InCsBr4 (No. 52)
functional: ML-r2SCAN+rVV10 shifted to the HSE06 gap
refractive index at 589 nm: 1.82